Throughout this document, values are a machine-learned model's estimates of what the named functional would produce, not calculations or measurements. Some random noise has been added.

Surrogate DFT-r2SCAN segregation energy per atom (most stable interface position minus a position inside the semiconductor) for the Cu/Si(110) interface with Sn on a host lattice site (remark: an idealized interface): about -0.35 eV.
Based on surrogate DFT-r2SCAN, the best-site segregation energy for the C-on-Ge substitution at the Ge(100) face beneath a layer of ScGe (CrB type) (remark: an idealized interface) is estimated at -0.94 eV.
Modelling a substitutional B atom where TiGe2 (C54) meets Si(111) (remark: an idealized interface) with surrogate DFT-r2SCAN, one finds that the best-site segregation energy (interface minus semiconductor interior) is about -1.0 eV.
Surrogate DFT-r2SCAN segregation energy per dopant atom for vanadium at an interstitial site at the Mo/Si(111) interface (remark: an idealized interface): -2.7 eV.
Surrogate DFT-r2SCAN | an interstitial Cu atom at the Ta0.6Si0.4O2.3/Si(100) interface (remark: an idealized interface; a learned potential made the glass) | interfacial segregation energy (energy at the preferred interface site, taking the semiconductor interior as zero) | 0.2 eV
Property: minimum segregation energy (interface minus semiconductor interior, at the most favourable site); system: an extra B atom between lattice sites at the Cr3Si/Si(100) interface (remark: an idealized interface); surrogate DFT-r2SCAN value: -1.6 eV.
For a system consisting of Mo at an interstitial site sitting between the Zr3Si2 film and the Ge(111) surface (remark: an idealized interface), the surrogate DFT-r2SCAN segregation energy per atom (most stable interface position minus a position inside the semiconductor) is -3.01 eV.
The surrogate DFT-r2SCAN functional places the segregation energy (negative when the best interface site is more stable than a site inside the semiconductor) for Mg on a host lattice site at the buried interface of ZrVSi-covered Ge(110) (remark: an idealized interface) at -2.05 eV.
For reference, the surrogate DFT-r2SCAN segregation energy (best interface site versus semiconductor bulk, negative values favour pile-up) for the Fe interstitial at the interface of TaSn2 (relaxed from COD 1527604) on Si(100) (remark: an idealized interface) is -2.2 eV.
Checked the surrogate DFT-r2SCAN dopant segregation energy (best interface site relative to the semiconductor interior, negative if the interface is preferred) for an interstitial Mn atom at the interface between Au2Ga (relaxed from COD 1510410) and Si(110) (remark: an idealized interface) and got -0.87 eV.
